Surrogate-model predictions

Compound & Method & Remark & Result \\
\hline
LaB$_{6}$ (111) grown on MgBe$_{2}$N$_{2}$ (0001) & estimated r2SCAN+rVV10 & this method failed a lab check: work of separation & work of separation per unit area 1.22 J m-2 \\
P63mc ZnO(11-20) on R-3 MnTiO3(01-12) & estimated r2SCAN+rVV10 & - & work of separation per unit area 2.32 J m-2 \\
TaC (100) grown on KInTe$_{2}$ (211) & estimated r2SCAN+rVV10 & this method failed a lab check: work of separation & work of separation per unit area 0.71 J m-2 \\
Fm-3m Au(111) on Cmcm NiB(110) & estimated r2SCAN+rVV10 & - & work of separation per unit area 2.59 J m-2 \\
NaScO$_{2}$ (10-14) grown on ScPtSb (100) & estimated r2SCAN+rVV10 & - & work of separation per unit area 0.67 J m-2 \\
C2/m Ta2Te3(20-1) on Pm-3m NdZn(100) & estimated r2SCAN+rVV10 & - & work of separation per unit area 1.54 J m-2 \\
I41/amd Sn(101) on I-42d CdSnP2(101) & estimated r2SCAN+rVV10 & this method failed a lab check: work of separation & work of separation per unit area 1.01 J m-2 \\
R-3m PdCoO2(0001) on P4/nmm BiOBr(001) & estimated r2SCAN+rVV10 & this method failed a lab check: work of separation & work of separation per unit area 1.22 J m-2 \\
Ru (0001) grown on Ra (100) & estimated r2SCAN+rVV10 & - & work of separation per unit area 1.72 J m-2 \\
Sr(001) on TaN(10−10) (tungsten carbide structure) & estimated r2SCAN+rVV10 & this method has passed no lab check, and failed one on pairs that react & interface separation energy 1.89 J m-2 \\
YCrO$_{3}$ (100) grown on CsAu (110) & estimated r2SCAN+rVV10 & - & work of separation per unit area 0.92 J m-2 \\
Zr$_{3}$Al$_{3}$C$_{5}$ (0001) grown on Hf (0001) & estimated r2SCAN+rVV10 & - & work of separation per unit area 4.29 J m-2 \\
Nb (111) grown on hexagonal Co (0001) & estimated r2SCAN+rVV10 & - & work of separation per unit area 4.07 J m-2 \\
Ru$_{7}$B$_{3}$ (0001) grown on Hf$_{2}$Te (100) & estimated r2SCAN+rVV10 & - & work of separation per unit area 3.5 J m-2 \\
P63/mmc Cr2AlC(0001) on Cmcm BaPd(010) & estimated r2SCAN+rVV10 & - & work of separation per unit area 1.54 J m-2 \\
KrF$_{2}$ (112) grown on cubic GeTe (100) & estimated r2SCAN+rVV10 & - & work of separation per unit area 1.7 J m-2 \\